These calculated values have been blurred a little, so none is exact

approximate HSE06 run on zinc-blende ZnTe, complex of the P-on-Te substitution and one N atom in place of a host Te atom at nearest-neighbour separation (remark: the host may rearrange around N_Te–P_Te(+2)) finished: binding energy evaluated at the valence band's top = 0.73 eV
approximate HSE06 run on m-ZrO2, V_O vacancy beside a F atom occupying an O site finished: binding energy (positive if they attract) (between neutral defects) = 0.34 eV
approximate HSE06 run on α-quartz SiO2, 1NN complex of Ge on the Si sublattice with an empty Si lattice site (remark: Ge_Si–v_Si can rearrange into a lower defect) finished: E_B (neutral) = 0.76 eV
approximate HSE06 run on β-Ga2O3, Ga vacancy next to interstitial H (remark: v_Ga–H_i(+2) can rearrange into a lower defect; the host may rearrange around v_Ga–H_i(+2); v_Ga–H_i can rearrange into a lower defect; v_Ga(+2) can rearrange into a lower defect; the host may rearrange around v_Ga(+2); v_Ga can rearrange into a lower defect) finished: binding energy (positive if they attract) (Fermi level at the host's own trapped hole's level) = 1.09 eV
approximate HSE06 run on orthorhombic Si2N2O, Al at a site normally held by Si and substitutional N on the O site side by side finished: defect-pair binding energy for Al_Si(0) + N_O(0) → Al_Si–N_O(0) = 0.53 eV
approximate HSE06 run on wurtzite GaN, interstitial F atom next to C on the Ga sublattice (remark: C_Ga–F_i can rearrange into a lower defect; F_i can rearrange into a lower defect) finished: binding energy (positive if they attract) (C_Ga(+1) + F_i(-1) → C_Ga–F_i(0)) = 2.04 eV
approximate HSE06 run on 3C-SiC, O on C's site next to a vacancy of Si (remark: v_Si can rearrange into a lower defect) finished: binding energy (attraction positive) for O_C(0) + v_Si(-1) → O_C–v_Si(-1) = 4.74 eV
approximate HSE06 run on ZB InP, Si on In's site next to a vacancy of In (remark: Si_In–v_In can rearrange into a lower defect; v_In can rearrange into a lower defect) finished: energy released by the reaction Si_In(+1) + v_In(-1) → Si_In–v_In(0) = 0.26 eV
approximate HSE06 run on wurtzite ZnO, nearest-neighbour pair of Li substituting for Zn and the N_O substitutional defect (remark: the host may rearrange around Li_Zn–N_O(+4); a level of Li_Zn(0) may be missing; Li_Zn probably holds its hole too weakly here; the host may rearrange around N_O(+3)) finished: binding energy (Fermi level at the valence band's top) = 3.12 eV
approximate HSE06 run on InGaZnO4 (P2/m), Hf occupying one In site paired with the Zn vacancy at nearest-neighbour distance, an ordered alloy (remark: the host may rearrange around Hf_In–v_Zn(+2); a lower state of Hf_In–v_Zn(+2) may be missing; the host may rearrange around v_Zn(+1); a lower state of v_Zn(+1) may be missing) finished: pair binding energy for a Fermi level at the valence band's top = -0.88 eV
approximate HSE06 run on bulk 2H-MoS2, Ti_Mo substitutional defect directly beside a vacancy left by a missing Mo atom finished: binding energy (positive if they attract) (Ti_Mo(-1) + v_Mo(0) → Ti_Mo–v_Mo(-1)) = 1.2 eV
approximate HSE06 run on zinc-blende GaAs, nearest-neighbour pair of C occupying one As site and the Cu-on-Ga substitution (remark: C_As–Cu_Ga(0) may not be converged) finished: binding energy, neutral complex from neutral partners = -0.05 eV
approximate HSE06 run on monoclinic HfO2 (P21/c), Nb_Hf-V_Hf pair (remark: the host may rearrange around Nb_Hf–v_Hf(+1); Nb_Hf–v_Hf can rearrange into a lower defect; the host may rearrange around v_Hf(0)) finished: fixed-charge binding energy (q = +1) = 0.43 eV
approximate HSE06 run on HfZrO4 (Pc), first-neighbour pair formed by Y occupying one Hf site and Sc occupying one Hf site, an ordered alloy (remark: the host may rearrange around Sc_Hf–Y_Hf(+2); the host may rearrange around Sc_Hf(+1); the host may rearrange around Y_Hf(+1)) finished: stabilization energy of the pair in Sc_Hf(+1) + Y_Hf(+1) → Sc_Hf–Y_Hf(+2) = 0.75 eV
approximate HSE06 run on bixbyite In2O3, Zn in place of one In atom beside Ga replacing an In atom (remark: the host may rearrange around Ga_In–Zn_In(+1); the host may rearrange around Zn_In(+1)) finished: Fermi-level-dependent binding energy at the host's own trapped hole's level = -0.02 eV
approximate HSE06 run on rhombohedral LaAlO3, Sr at a site normally held by La with a single O vacancy as its nearest neighbour finished: binding energy (positive if they attract) (Fermi level at the valence band's top) = 0.5 eV
approximate HSE06 run on wurtzite AlN (P63mc), substitutional C on the N sublattice paired with a Mg atom occupying an Al site finished: complex binding energy with E_F at mid-gap = -0.64 eV
approximate HSE06 run on zinc-blende SiGe (F-43m), first-neighbour pair formed by substitutional Sn on the Ge site and the P_Si substitutional defect, an ordered alloy (remark: P_Si–Sn_Ge(+1) can rearrange into a lower defect; P_Si(+1) can rearrange into a lower defect; Sn_Ge(0) can rearrange into a lower defect) finished: binding energy of the +1 complex = 0.22 eV
approximate HSE06 run on cubic Y2O3 (Ia-3), Hf_Y-Si_Y complex finished: binding energy (positive if they attract) (between neutral defects) = 1.79 eV
approximate HSE06 run on zinc-blende BAs, Si replacing a B atom beside C substituting for As finished: complex binding energy for total charge 0 = 1.63 eV
approximate HSE06 run on germanium, substitutional Si on the Ge site paired with Si at a site normally held by Ge at nearest-neighbour distance finished: binding energy (positive if they attract) (Fermi level at the valence band's top) = -0.07 eV
approximate HSE06 run on β-Si3N4, oxygen on the nitrogen site beside oxygen on the nitrogen site (remark: some electrons of O_N–O_N(-3) may be the host's own; the host may rearrange around O_N(-1)) finished: energy gain upon O_N(-1) + O_N(-1) + e⁻ → O_N–O_N(-3) = 1.27 eV
approximate HSE06 run on diamond cubic Si, Au on Si's site next to Te on Si's site finished: binding energy (positive if they attract) (Au_Si(-1) + Te_Si(+1) → Au_Si–Te_Si(0)) = 2.12 eV
approximate HSE06 run on In0.5Ga0.5As, with In and Ga in alternate (001) planes (the real alloy is mostly random), Sn on the In site paired with substitutional Zn on the Ga sublattice finished: binding energy in the neutral charge state = 1.12 eV